We used a machine-learned model to estimate what the named method would give for every value below; these are not calculations or measurements. Some random noise has been added.

For the Ta_i defect directly beside the Co_i defect in silicon, the ML-estimated HSE06 binding energy (cost of moving the two defects far apart, all species neutral) is about 1.3 eV.
The incremental binding energy (separate cluster and interstitial minus the combined complex, all neutral) obtained with ML-estimated HSE06 for the defect in silicon made by adding one S atom in an interstitial position to a monovacancy with three Ga substituted in its first shell is about 5.69 eV.
Our ML-estimated HSE06 estimate of the pair binding energy (energy of the isolated neutral defects minus that of the neutral pair) for the Pt_Si substitutional defect and Bi at a site normally held by Ge on neighbouring sites in SiGe, ordered as zinc blende (the real alloy is random) is 1.8 eV.
Property: neutral binding energy (referenced to the two isolated neutral defects, positive if pairing is favoured); system: the nearest-neighbour pair of substitutional Ba on the Ge site and a single Al interstitial in Ge (Fd-3m); ML-estimated HSE06 value: 2.6 eV.
For the binding energy (separated minus paired, all defects neutral) for the Se-on-Ge substitution paired with an extra vanadium atom between lattice sites at nearest-neighbour distance in SiGe, ordered as zinc blende (the real alloy is random), the ML-estimated HSE06 value is 1.1 eV.
